Ca0.06Cd0.94F2 (RT): ML-estimated elastic constant c44 = 24.5 GPa
Just to confirm, the room-temperature ML-estimated elastic constant C44 of Mo3In7 is 58 GPa.
Table 1. Selected properties of the niobium chloride Nb5.52Cl7.48. ML-estimated elastic constant C44: 27 GPa
IIRC the ML-estimated C44 of Cr2KAsF12 is around 19.7 gigapascals.